* Bi1 P1 Sn4 Te4(010) (Pbam): ML-DFT-r2SCAN surface energy σ 0.17 J m-2